Estimates, from a fitted model

# ML-estimated coefficient of linear thermal expansion [10⁻⁶/K]; ML-estimated Debye temperature [kelvin]; ML-estimated total thermal conductivity [W/(m K)]
Ba0.02Eu0.98F2, 18 296 2.81
TeC2, 21 183 8.6
CaCu3Ti3.9Fe0.1O12, 9 634 3.24
Ba1 O3 Pd1, 11 287 3.78
Eu2 In3 O24 Ti2 Y9, 8 460 2.26
ScCa4B3O10, 7.1 566 2.62
F, 44 157 2.33
LaEuGe2Pd, 15 233 9.9